Approximate values: calculated results with some random noise added.

[approximate HSE06 with spin–orbit coupling] The hole barrier from the first layer into the second for the Cd0.1875Mg0.8125Te/MgTe heterojunction, (001) orientation, at the in-plane lattice constant of Hg0.6875Cd0.3125Te is 0.06 eV.
For reference, the approximate HSE06 binding energy (positive if they attract) (between neutral defects) for aluminum on a lattice site paired with oxygen on a lattice site in diamond (C) is about 5.80 eV.
Density functional theory with approximate HSE06 puts the transition level below conduction band (0/-1) for aluminum-site zinc in corundum (Al2O3) at 6.73 eV.
Q: What is the approximate PBE0 transition level above valence band (+3/0) for C on N's site next to Y on Al's site in wurtzite AlN (P63mc)? A: about 1.13 eV.
Modelling BiITe/SnSe2 bilayer with approximate r2SCAN+rVV10 with HSE06 band edges, one finds that the electron barrier from the lower sheet into the upper is about 0.06 eV.
Within approximate HSE06, the metastable transition level below conduction band (0/-1) for In on Ga's site next to interstitial H in zinc-blende GaAs (F-43m) comes to 1.42 eV.
For the metastable transition level above valence band (+2/+1) for oxygen-site carbon paired with gallium-site tin in β-Ga2O3 (#12), the approximate r²SCAN value is about 1.17 eV.
Modelling SiGe (110) (F-43m) deposited on RbTbS2 (0001) (R-3m) (remark: 4f levels left out) with approximate r2SCAN+rVV10 with HSE06 band edges, one finds that the conduction offset (film less substrate) is -1.3 eV.
If you need the binding energy (positive if they attract) (between neutral defects) for Sn on Si's site next to interstitial Co in diamond cubic Si (Fd-3m), approximate HSE06 gives about -0.11 eV.
When migration of the calcium interstitial in wurtzite GaN (+2 charge state) is treated with approximate r²SCAN, the upper bound on the migration barrier (in all three dimensions) is about 1.80 eV.
Modelling Mg_Ga or Mg_In at the In0.5Ga0.5As/InP(001) interface (0.72×10¹⁴ per cm²) with approximate r²SCAN, one finds that the segregation energy (from the interior of InP) is -0.11 eV.
The approximate r2SCAN with HSE06 band edges value of the hole barrier for a film of ZrRu2 on AlN (000-1) (remark: this method failed its lab check) is 4.59 eV.
The approximate HSE06 migration barrier (in all three dimensions) for migration of the tin interstitial in 3C-SiC (+2 charge state) (remark: The final single points moved r2SCAN's barrier by +0.29 eV, so it depends on the k-points, or on which electronic state a run finds; In r2SCAN another form that isn't compact lies up to 0.3 eV below the one that the barrier counts from; At the lowest form or the saddle a carrier is only weakly bound, and spreads over much of the supercell; At the highest saddle the closed shell isn't the lowest electronic state) is about 3.82 eV.
The approximate r2SCAN+rVV10 with HSE06 band edges data give the valence offset (film less substrate) for AlGa3N4 (010) (Cm) [wurtzite (11-20)] deposited on Bi2GeTe4 (0001) (R-3m) as about -1.09 eV.
Q: What is the approximate HSE06 migration barrier (in all three dimensions) for S migration by the vacancy mechanism in HfSiO4 (I41/amd, zircon-type, on O's site, paired with a vacancy of O, charge +2)? A: about 2.68 eV.
[approximate r²SCAN] The shift of the band offsets (In0.5Ga0.5P less GaAs) for Sc_Ga or Sc_In at the In0.5Ga0.5P/GaAs(001) interface (0.78×10¹⁴ per cm²) is about 0.0 eV.
